Compound & Functional & Remark & Hole barrier from the first layer into the second [eV] \\
\hline
Hg$_{0.25}$Mg$_{0.75}$S$_{0.75}$Te$_{0.25}$–AlGaP (Al fraction 0.125) heterointerface, (110) orientation, at the in-plane lattice constant of GaAs$_{0.6875}$P$_{0.3125}$ & ML-HSE06 + SOC & this method failed a lab check & -0.35 \\
In$_{0.125}$Al$_{0.6875}$Ga$_{0.1875}$N–InAlN (In fraction 0.375) heterointerface, (0001) orientation, at the in-plane lattice constant of Al$_{0.1875}$Ga$_{0.8125}$N & ML-HSE06 + SOC & this method failed a lab check & -0.40 \\
AlGaN (Al fraction 0.875)–InAlN (In fraction 0.125) heterointerface, (0001) orientation, at the in-plane lattice constant of GaN & ML-HSE06 + SOC & this method failed a lab check & -0.04 \\
InAlP (In fraction 0.1875)–In$_{0.5}$Al$_{0.5}$As$_{0.75}$Sb$_{0.25}$ heterointerface, (001) orientation, at the in-plane lattice constant of GaSb & ML-HSE06 + SOC & this method failed a lab check & -0.38 \\
CdSTe (Te fraction 0.3125)–In$_{0.25}$Al$_{0.75}$As$_{0.625}$Sb$_{0.375}$ heterointerface, (001) orientation, at the in-plane lattice constant of GaSb & ML-HSE06 + SOC & this method failed a lab check & -0.72 \\
CdSeTe (Te fraction 0.875)–CdTe heterointerface, (001) orientation, at the in-plane lattice constant of Hg$_{0.625}$Zn$_{0.375}$Te & ML-HSE06 + SOC & this method failed a lab check & -0.07 \\
AlGaN (Al fraction 0.625)–InN heterointerface, (0001) orientation, at the in-plane lattice constant of GaN & ML-HSE06 + SOC & this method failed a lab check & -1.14 \\
AlAsP (P fraction 0.1875)–Si$_{0.5}$Ge$_{0.375}$Sn$_{0.125}$ heterointerface, (110) orientation, at the in-plane lattice constant of Si$_{0.75}$Ge$_{0.25}$ & ML-HSE06 + SOC & this method failed a lab check & -1.10 \\